Machine-learning estimates, not calculations

At the ML-HSE06 level, aluminum on the gallium site paired with molybdenum on the gallium site in beta-Ga2O3 (C2/m) shows a binding energy (positive if they attract) (Fermi level at the conduction band's bottom) of -0.01 eV.

At the surrogate HSE06 level, a nearest-neighbor pair of Si at a Ga site and Cu on the Ga site in wurtzite GaN shows a binding energy of the complex formed via Cu_Ga(-2) + Si_Ga(+1) → Cu_Ga–Si_Ga(-1) of 1.02 eV.